Estimates, from a fitted model

Columns: ML-estimated refractive index; ML-estimated formation enthalpy [eV per atom]; ML-estimated band gap energy [eV]; ML-estimated modulus of rigidity [GPa]
InNiH4NCl6 = 1.74 -0.90 3.09 9
Cd0.9672Bi0.0416Se0.2478S0.7434 = 2.45 -0.73 2.09 17
Rb2CuBr4(H2O)2 = 1.71 -1.20 2.60 7.1
Sm3Al3In2O12 = 1.92 -3.23 4.68 80
CuNCl3F4 = 1.65 -0.71 2.86 5.5
GaH12I3N4 = 1.78 -0.42 3.69 7.4
Ba3Ti3Al2O12 = 1.99 -3.41 3.77 58
Pr2SnBi2O8 = 2.27 -2.39 2.79 51
GeH2Cl2O7 = 1.60 -0.50 6.60 12
Gd0.8Y0.2AlO3 = 1.98 -3.73 7.00 120
Li2Mg2Cr3O12 = 1.94 -2.15 2.49 31
EuAgO2 = 2.17 -2.19 2.85 29
CrMo2O5 = 2.74 -2.10 1.14 90
Ta0.3BV0.7O4 = 1.99 -2.61 3.07 49
BaZn5S6 = 2.29 -1.26 3.28 30
Rb2Nb4Cu6W2O23 = 2.18 -2.03 2.24 48
Ba3LaTiReWO12 = 2.18 -2.97 1.68 49
Na2H4FeClO4 = 1.64 -1.48 2.94 17
LiScSi2O5.9S0.1 = 1.71 -3.25 6.26 62
Zn0.96Hg0.04S (P63mc, #186) = 2.31 -1.01 3.30 31
Rb2ZnMo2O14H12 = 1.62 -1.43 4.04 10
Zn0.056Hf0.056Al0.888N0.6P0.4 = 2.56 -1.16 2.55 72
InFeCl6 = 1.96 -1.19 2.42 11
LiPrMo2O8 = 2.00 -2.53 3.70 31
BaCoSiO4 = 1.75 -2.76 3.67 40
(NH4)2PtBr6 = 1.98 -0.47 2.07 7.1
KAg(SN)2 = 2.07 -0.05 2.54 9
Tl2PbF6 = 1.77 -2.01 3.65 12
Pb0.552Cd0.2621Mn0.0109Sr0.175F2 = 1.67 -2.70 5.40 25
Mg0.85Mn0.15O = 1.79 -2.94 4.97 110
Ca0.85Sr0.15S = 2.15 -2.48 4.29 41
Pb0.621Mg0.3Ca0.0672Sr0.0118F2 = 1.70 -2.92 5.62 27